# Approximate values from a learned model for materials that may not exist (not first-principles results)

When HfTi$_5$Cu$_7$SbSe$_7$ (space group I4/mcm) is calculated with ML-r²SCAN+rVV10, the estimated band gap is 0.00 eV.
When AlTlBiSbTe5 (space group Cmc21) is calculated with ML-r²SCAN and r²SCAN+rVV10, the static k value is 46.2.
We ran ML-HSE06+SOC on In0.5Ga0.5P/ZnS0.8125Te0.1875 on GaAs(001) (remark: this method failed a lab check) and found that its conduction band discontinuity ΔE$_c$ (positive if higher in ZnS$_{0.8125}$Te$_{0.1875}$) is 0.06 eV.
When the VRh$_3$/CdSe(10$\bar{1}$0) contact is calculated with ML-r2SCAN meta-GGA, the interface energy is 1.03 J/m².
When the GaAs$_{1-x}$Sb$_x$ (x = 0.75)–In$_x$Al$_{1-x}$As (x = 0.5625) heterointerface, (110) orientation, at the in-plane lattice constant of Ge is calculated with ML-HSE06+SOC (remark: this method failed a lab check), the conduction band discontinuity ΔE$_c$ (positive if higher in In$_{0.5625}$Al$_{0.4375}$As) is -0.04 eV.
We ran ML-HSE06 hybrid DFT on Cl$_\text{O}$ in C$_9$H$_7$NO$_4$ (space group P2$_1$) (remark: further charges may be stable) and found that its transition level ε(+/0) measured from the VBM is 1.21 eV.
When AgScGeTe4 (space group I-4) is calculated with ML-r²SCAN+rVV10, the conduction-band effective mass is 0.81 mₑ.
When C on P's site in Ba3(BO3)P (space group P63/mmc) is calculated with ML-r²SCAN with HSE06 band edges (remark: further charges may be stable), the transition level ε(0/−) measured from the VBM is 1.42 eV.